Compound  Space group  Method  Resistivity at 300 K [μΩ cm]
Sc3C4  P4/mcc  ML-DFT (PBEsol)  64